At the ML-DFT-r2SCAN level, the CaV–a-Al₂O₃ interface (remark: a learned potential made the glass) shows an unrelaxed interfacial separation energy per unit area of 2.68 J/m².
At the ML model of the study of adsorption in HSE06+D4 (starting from r2SCAN's structures) level, the (101) surface plane of CsBaP (cesium barium phosphide) in Pnma shows an energy change on hydrogen adsorption using the HSE06 hybrid functional with Grimme's D4 dispersion of -0.20 eV.
According to ML-DFT-r2SCAN, Zr₃Nb₄N₈ (zirconium niobium nitride) in P6₃/mmc has a shear modulus μ of 187 GPa.
According to ML-DFT-r2SCAN, intermetallic TaV₂W₂ in R3̄m has a predicted energy gap of 0.00 eV.
According to ML-DFT-r2SCAN, the (112) surface of Ti5N2 in C2/c has a WF of 4.10 eV.
According to ML-r2SCAN with HSE06 band edges, a F vacancy defect in CrErFO₄ in P2₁/c (remark: further charges may be stable; 4f levels left out) has an E(+1/0) - E_VBM of 3.06 eV.
At the ML-r2SCAN+rVV10 level, Fm-3m NbN(100) on F-43m HoNiSb(110) (remark: this method failed a lab check) shows an interface separation energy of 1.77 J/m².
According to ML-DFT-r2SCAN, C₂Cl₉Pr₅ in P1̄ has an effective mass of a hole (m*_h) of 9.7 m₀.